These calculated values have been blurred a little, so none is exact

1. alpha-Al2O3 [R-3c], magnesium-vacancy pair (MgAl–VO): approximate HSE06 charge-state transition level (1+/0) referenced to the VBM 4.04 eV
2. 4H-SiC, oxygen-oxygen pair (OC–OC): approximate HSE06 complex binding energy for neutral defects (positive if bound) 1.35 eV
3. m-HfO2, strontium-zirconium pair (SrHf–ZrHf): approximate HSE06 (remark: the host may rearrange around Sr_Hf(0)) complex binding energy for Sr_Hf^{×} + Zr_Hf^{×} → (Sr_Hf–Zr_Hf)^{×} (positive if bound) -0.77 eV